triclinic BaSrMg<sub>2</sub>Zn<sub>2</sub>As<sub>4</sub> (space group No. 2), Li<sub>Sr</sub>, under the most favorable growth conditions for the defect by ML-r2SCAN with HSE06 band edges (remark: further charges may be stable) => energy of defect formation with the Fermi level at the gap centre 0.42 eV
triclinic Ba<sub>2</sub>AgCuSe<sub>2</sub>F<sub>2</sub> (space group No. 2), Li<sub>Ag</sub>, under the most favorable growth conditions for the defect by ML-r2SCAN with HSE06 band edges (remark: further charges may be stable) => energy of defect formation with the Fermi level at the gap centre 0.12 eV
orthorhombic ordered Ba<sub>0.75</sub>Ca<sub>0.25</sub>O (space group No. 65), La<sub>Ba</sub>, under the most favorable growth conditions for the defect by ML-r2SCAN with HSE06 band edges (remark: further charges may be stable) => energy of defect formation with the Fermi level at the gap centre -1.89 eV
orthorhombic Tm<sub>3</sub>B<sub>5</sub>O<sub>12</sub> (space group No. 53), F<sub>O</sub>, under the most favorable growth conditions for the defect by ML-r2SCAN with HSE06 band edges (remark: further charges may be stable) => energy of defect formation with the Fermi level at the gap centre 0.42 eV